# Approximate values from a learned model for known or invented materials (not simulated directly)

crystal; symmetry; functional; estimated minimum direct energy gap [eV]
HfZrSi₃Pb₆Cl₃₂; P1, #1; ML-r2SCAN+rVV10; 3.45